According to ML-r²SCAN+rVV10 with HSE06 band edges, the PdGe(111)/GaAs(110) contact (remark: this method failed a lab check) has an Ec − EF at the interface of 0.9 eV.